# Machine-learning estimates for materials that may not exist (not first-principles results)

ML-r2SCAN+rVV10 run on Re(0001) on Ga2O3(11−20) (corundum structure) (remark: this method failed a lab check) finished: work of separation = 2.1 J/m²
ML-r2SCAN+rVV10 run on Ca(001) on BeAl2O4(100) (olivine structure) (remark: this method failed a lab check) finished: work of separation = 1.8 J/m²
ML-r2SCAN+rVV10 run on Pb(111) bonded to N-terminated MoN(11−20) (remark: this method failed a lab check) finished: work of separation = 0.6 J/m²
ML-r2SCAN+rVV10 run on Cd(0001) bonded to Ti5Si3(10−10) (remark: this method failed a lab check) finished: work of separation = 1.8 J/m²
ML-r2SCAN+rVV10 run on Nb(110) on La2SiO5(−101) (X1 oxyorthosilicate structure) (remark: this method failed a lab check) finished: work of separation = 1.4 J/m²
ML-r2SCAN+rVV10 run on Co(0001) bonded to Mo-terminated SrMoO3(001) (remark: this method failed a lab check) finished: work of separation = 2.3 J/m²
ML-r2SCAN+rVV10 run on Ag(001) bonded to PtSi(111) (remark: this method failed a lab check) finished: work of separation = 2.1 J/m²
ML-r2SCAN+rVV10 run on Ir(111) bonded to V2C(110) (remark: this method failed a lab check) finished: work of separation = 5.0 J/m²
ML-r2SCAN+rVV10 run on Ni(001) on KBr(001) (rock salt structure) (remark: this method failed a lab check) finished: work of separation = 0.6 J/m²
ML-r2SCAN+rVV10 run on Bi(0001) bonded to LiNbO3(11−20) (remark: this method failed a lab check) finished: work of separation = 0.3 J/m²
ML-r2SCAN+rVV10 run on Pt3Sn(111) bonded to Ta-terminated Ta2N(10−11) (remark: this method failed a lab check) finished: work of separation = 4.8 J/m²
ML-r2SCAN+rVV10 run on Rh(001) bonded to V2C(110) (remark: this method failed a lab check) finished: work of separation = 5.3 J/m²
ML-r2SCAN+rVV10 run on Ca(111) bonded to Ni2B(101) (remark: this method failed a lab check) finished: work of separation = 2.8 J/m²
ML-r2SCAN+rVV10 run on Ga(010) bonded to LiTaO3(11−20) (remark: this method failed a lab check) finished: work of separation = 0.9 J/m²
ML-r2SCAN+rVV10 run on Al3Sc(111) bonded to MgWO4(010) (remark: this method failed a lab check) finished: work of separation = 0.8 J/m²
ML-r2SCAN+rVV10 run on Tl(0001) bonded to LaPO4(001) (remark: this method failed a lab check) finished: work of separation = 0.4 J/m²
ML-r2SCAN+rVV10 run on Co(0001) on Ti-ended Ti2AlC(0001) (211 MAX structure) (remark: this method failed a lab check) finished: work of separation = 5.1 J/m²
ML-r2SCAN+rVV10 run on Bi(0001) bonded to MoN(10−11) (remark: this method failed a lab check) finished: work of separation = 1.3 J/m²
ML-r2SCAN+rVV10 run on Ru(0001) bonded to Mg-terminated MgB2(0001) (remark: this method failed a lab check) finished: work of separation = 3.7 J/m²
ML-r2SCAN+rVV10 run on Fe(110) bonded to V-terminated SrVO3(001) (remark: this method failed a lab check) finished: work of separation = 2.6 J/m²
ML-r2SCAN+rVV10 run on Ca(001) bonded to ThO2(111) (remark: this method failed a lab check) finished: work of separation = 0.7 J/m²
ML-r2SCAN+rVV10 run on Zn(0001) on B-ended TiB2(0001) (aluminium diboride structure) (remark: this method failed a lab check) finished: work of separation = 2.4 J/m²
ML-r2SCAN+rVV10 run on Fe(110) bonded to Pt2Si(101) (remark: this method failed a lab check) finished: work of separation = 3.6 J/m²
ML-r2SCAN+rVV10 run on In(101) bonded to WSi2(110) (remark: this method failed a lab check) finished: work of separation = 1.8 J/m²
ML-r2SCAN+rVV10 run on Ba(110) bonded to Ta2C(01−11) (remark: this method failed a lab check) finished: work of separation = 1.7 J/m²
ML-r2SCAN+rVV10 run on Co(0001) on Mo2B(101) (CuAl2 structure) (remark: this method failed a lab check) finished: work of separation = 4.6 J/m²
ML-r2SCAN+rVV10 run on Ni(001) bonded to TiC(110) (remark: this method failed a lab check) finished: work of separation = 4.9 J/m²
ML-r2SCAN+rVV10 run on Ag(111) bonded to WO2(100) (remark: this method failed a lab check) finished: work of separation = 1.1 J/m²
ML-r2SCAN+rVV10 run on Ga(010) bonded to Ta2C(01−12) (remark: this method failed a lab check) finished: work of separation = 3.1 J/m²
ML-r2SCAN+rVV10 run on Be(0001) on ScB2(10−11) (aluminium diboride structure) (remark: this method failed a lab check) finished: work of separation = 2.9 J/m²
ML-r2SCAN+rVV10 run on Ga(010) bonded to BaO(001) (remark: this method failed a lab check) finished: work of separation = 0.8 J/m²
ML-r2SCAN+rVV10 run on Al(111) bonded to RhSi(001) (remark: this method failed a lab check) finished: work of separation = 2.4 J/m²